non-crystalline La20.1Y11.6Si6.9O61.4 was studied in an ML model of a learned potential, where its density equals 5.33 g/cm³.

Within ML-r2SCAN+rVV10, the NbC(100)/Bi2Te3 monolayer contact is found to have a unrelaxed work of separation of 0.61 J/m².

Within ML-r2SCAN+rVV10 with HSE06 band edges, the LaOCl(001) (P4/nmm)/ZnAl2Te4(001) (I-4) interface, coincidence cell 3 is found to have a valence offset (film less substrate) of -2.99 eV.

Within ML-r2SCAN+rVV10, monoclinic Ca3 Ga2 In6 Sr1 Te16 (#7) is found to have a hole mass of 1.16 m_e.

Sn3H7C15O6F5 (R-3m) was studied in ML-r2SCAN (remark: without LO-TO splitting), where its top optical phonon equals 3109 cm⁻¹.

Within ML-HSE06, a (100) slab of monoclinic Bi3ScS6 (bismuth scandium sulfide) (#14) (from the bulk band edges) is found to have an ionization potential of 6.03 eV.

Pm-3m KMgF3(100) on Fddd SrN6(011) was studied in ML-r2SCAN+rVV10 with HSE06 band edges, where its valence offset (film less substrate) equals -2.73 eV.

Within ML-r2SCAN, a (11-20) slab of rhombohedral Ca3Ag8Au intermetallic (#160) is found to have a work function of 3.69 eV.

Within ML-HSE06, indium replacing titanium in monoclinic Bi2Ti2O7 (bismuth titanium oxide) (#12) (remark: further charges may be stable) is found to have a transition level above valence band (0/-1) of 0.47 eV.

Within ML-r2SCAN+rVV10, a (201) slab of tetragonal Cs2PtF4 (cesium platinum fluoride) (#123) (from the bulk band edges) is found to have an ionization potential of 4.81 eV.

trigonal BiBr3 (bismuth bromide) (#162) was studied in ML-r2SCAN+rVV10, where its shear modulus equals 6.3 GPa.

Within ML-r2SCAN+D3, non-crystalline germanium-antimony-selenium (38 at.% Ge, 19 at.% Sb and 43 at.% Se) (remark: a learned potential made the glass) is found to have an estimated gap without tail states of 1.22 eV.